Machine-learning estimates, not calculations

| formula | space group | case | method | remark | result |
|---|---|---|---|---|---|
| monoclinic hafnium(IV) oxide | P2_1/c, No. 14 | substitutional scandium impurity at the hafnium site paired with sodium in an interstitial position | ML-predicted hybrid DFT (HSE06) | - | binding energy (positive if they attract) (Sc_Hf(-1) + Na_i(0) → Sc_Hf–Na_i(-1)) 0.35 eV |
| bixbyite yttrium sesquioxide | Ia-3, No. 206 | migration of the bismuth interstitial, singly positive | ML-predicted DFT (r2SCAN) | - | migration barrier 1.16 eV |
| diamond-cubic germanium | Fd-3m, No. 227 | silicon at a substitutional site paired with tin at a substitutional site | ML-estimated hybrid DFT (HSE06) | - | binding energy (positive if they attract) (Fermi level at the conduction band's bottom) 0.01 eV |
| zinc-blende SiGe | F-43m | Au on Si's site next to Mg on Si's site, an ordered alloy | ML-estimated hybrid DFT (HSE06) | - | binding energy (positive if they attract) (Fermi level at mid-gap) 0.05 eV |
| tetragonal zirconium(IV) oxide | P4_2/nmc, No. 137 | migration of the gold interstitial, triply positive | estimated hybrid DFT (HSE06) | - | migration barrier 2.29 eV |
| 4H-SiC | P63mc | Cl on C's site next to Se on C's site | ML-hybrid DFT (HSE06) | - | binding energy (positive if they attract) (Fermi level at the valence band's top) -2.31 eV |
| wurtzite gallium mononitride | P6_3mc, No. 186 | substitutional silicon impurity at the gallium site paired with a substitutional tungsten impurity at the gallium site | estimated hybrid DFT (HSE06) | shallow levels aren't counted | transition level above valence band (+1/0) 3.17 eV |
| GeO2 | P3121 | vanadium migration by the interstitial mechanism, α-quartz, charge +3 | ML-DFT (r2SCAN) | - | migration barrier 0.9 eV |
| calcium difluoride | Fm-3m, No. 225 | substitutional potassium impurity at the calcium site paired with beryllium in an interstitial position | ML-hybrid DFT (HSE06) | - | binding energy (positive if they attract) (K_Ca(0) + Be_i(+2) → K_Ca–Be_i(+2)) 0.41 eV |
| ZB gallium monoarsenide | - | substitutional silver impurity at the gallium site paired with a gallium vacancy defect | surrogate hybrid DFT (HSE06) | - | binding energy (positive if they attract) (between neutral defects) 0.95 eV |
| hafnium zirconate | Pc, No. 7 | substitutional boron impurity at the zirconium site paired with a substitutional tungsten impurity at the hafnium site, chemically ordered alloy | ML-estimated hybrid DFT (HSE06) | - | binding energy (positive if they attract) (Fermi level at the conduction band's bottom) -0.58 eV |
| 2H-MoS2 | P63/mmc | Zr on Mo's site next to interstitial Na | ML-predicted hybrid DFT (HSE06) | - | binding energy (positive if they attract) (Zr_Mo(-2) + Na_i(+1) → Zr_Mo–Na_i(-1)) 0.8 eV |
| diamond cubic elemental silicon | - | indium at a substitutional site paired with manganese in an interstitial position | ML-hybrid DFT (HSE06) | - | binding energy (positive if they attract) (Fermi level at mid-gap) 0.98 eV |
| zinc-blende cadmium(II) telluride | F-43m, No. 216 | beryllium in an interstitial position paired with manganese in an interstitial position | ML-predicted hybrid DFT (HSE06) | - | binding energy (positive if they attract) (Be_i(+2) + Mn_i(0) → Be_i–Mn_i(+2)) 0.24 eV |
| rutile SnO2 | P42/mnm | B on Sn's site next to Zn on Sn's site | estimated hybrid DFT (HSE06) | - | binding energy (positive if they attract) (B_Sn(0) + Zn_Sn(0) → B_Sn–Zn_Sn(0)) 1.36 eV |
| alpha-aluminum(III) oxide | R-3c, No. 167 | substitutional hafnium impurity at the aluminum site paired with a substitutional phosphorus impurity at the aluminum site | ML-estimated hybrid DFT (HSE06) | shallow levels aren't counted | transition level above valence band (-3/-5) 7.78 eV |
| alpha-quartz SiO2 | P3221 | Se on O's site next to interstitial N | ML-estimated hybrid DFT (HSE06) | shallow levels aren't counted | transition level above valence band (+1/0) 3.32 eV |
| MgO | Fm-3m | Na on Mg's site next to Te on O's site | ML-hybrid DFT (HSE06) | - | binding energy (positive if they attract) (Na_Mg(-1) + Te_O(+2) → Na_Mg–Te_O(+1)) 1.38 eV |
| bixbyite diindium trioxide | - | substitutional arsenic impurity at the oxygen site paired with a substitutional hafnium impurity at the indium site | estimated hybrid DFT (HSE06) | - | binding energy (positive if they attract) (Fermi level at the host's own trapped hole's level) -1.52 eV |
| rutile titanium(IV) oxide | P4_2/mnm, No. 136 | substitutional selenium impurity at the oxygen site paired with a substitutional silicon impurity at the oxygen site | ML-estimated hybrid DFT (HSE06) | - | binding energy (positive if they attract) (Se_O(0) + Si_O(+4) → Se_O–Si_O(+4)) 0.5 eV |
| zincite (zinc monoxide) | - | copper in an interstitial position paired with iron in an interstitial position | surrogate hybrid DFT (HSE06) | shallow levels aren't counted | transition level below conduction band (+4/+3) 2.31 eV |
| 2H-tungsten(IV) selenide | P6_3/mmc, No. 194 | substitutional calcium impurity at the tungsten site paired with a substitutional phosphorus impurity at the selenium site | estimated hybrid DFT (HSE06) | - | binding energy (positive if they attract) (Ca_W(-2) + P_Se(-1) → Ca_W–P_Se(-3)) -0.81 eV |
| HfSiO4 | I41/amd | W on Hf's site next to Y on Hf's site | estimated hybrid DFT (HSE06) | - | binding energy (positive if they attract) (W_Hf(+1) + Y_Hf(-1) → W_Hf–Y_Hf(0)) 0.33 eV |
| h-boron nitride | P6_3/mmc, No. 194 | substitutional lanthanum impurity at the boron site paired with a substitutional tungsten impurity at the boron site | ML-estimated hybrid DFT (HSE06) | - | binding energy (positive if they attract) (between neutral defects) 0.94 eV |